Estimated by a model fitted to DFT

Q: What does ML-predicted r2SCAN+rVV10 give for the tetragonal HfSiS(001)/orthorhombic YSi(111) interface?
A: The work of separation is 0.9 J m-2.

Task: estimate the ML-predicted r2SCAN+rVV10 result for R32 Ni3S2(10-11) on Pm-3m SrTl(100).
Answer: work of separation 2.1 J m-2